# ML estimates for real and hypothetical materials

crystal & method & remark & valence band lineup (Ge0.875Sn0.125 measured from ZnS0.625Te0.375) [eV] \\
\hline
Ge0.875Sn0.125/ZnS0.625Te0.375 interface on a (001) Si0.4375Ge0.5625 substrate & ML-HSE06 + spin-orbit coupling & this method failed a lab check & 1.32 \\